Machine-learning estimates, not calculations

According to ML-estimated r2SCAN, diffusion of interstitial Pd in anatase TiO2 (I41/amd) (q = 0) has a migration barrier of 0.88 eV. According to surrogate HSE06, W(Hf)–F(O) in hafnon (HfSiO4) (remark: shallow levels aren't counted) has a trap level E_t − E_v (2-/3-) of 6.29 eV. At the estimated HSE06 level, Sn on Ga's site next to interstitial Ni in β-Ga2O3 (C2/m) shows a pair binding energy for Sn(Ga)• + Ni(i)× ⇌ (Sn(Ga)–Ni(i))• (energy released on pairing) of 0.08 eV. According to ML-HSE06, O(P)–B(Ga) in cubic GaP has a pair binding energy for B(Ga)× + O(P)• ⇌ (B(Ga)–O(P))• (energy released on pairing) of 0.49 eV. According to estimated HSE06, Al on C's site next to Mg on Si's site in 4H-SiC (P63mc) has a pair binding energy for Al(C)• + Mg(Si)× ⇌ (Al(C)–Mg(Si))• (energy released on pairing) of 2.41 eV. According to estimated HSE06, V(S)–Sc(W) in tungstenite (WS2) (P63/mmc) has a pair binding energy for neutral pair from neutral constituents (energy released on pairing) of 0.4 eV. At the ML-predicted HSE06 level, O(i)–F(i) in baddeleyite (ZrO2) (remark: shallow levels aren't counted) shows a trap level E_t − E_v (+/-) of 1.48 eV. According to ML-estimated HSE06, O(i)–Li(B) in BN (F-43m) has a pair binding energy for neutral pair from neutral constituents (energy released on pairing) of 2.05 eV. At the estimated HSE06 level, In on Al's site next to interstitial Na in wurtzite AlN (P63mc) shows a pair binding energy for Fermi level at the valence band maximum (energy released on pairing) of 0.09 eV. At the estimated HSE06 level, F(Si)–Al(Si) in diamond cubic Si (remark: shallow levels aren't counted) shows a trap level E_t − E_v (0/-) of 1.12 eV. According to surrogate HSE06, Be(In)–B(In) in cubic InP (F-43m) has a pair binding energy for Fermi level at the valence band maximum (energy released on pairing) of -0.03 eV. According to surrogate HSE06, interstitial Cl next to interstitial H in wurtzite GaN (P63mc) (remark: shallow levels aren't counted) has a trap level E_t − E_v (+/0) of 1.83 eV.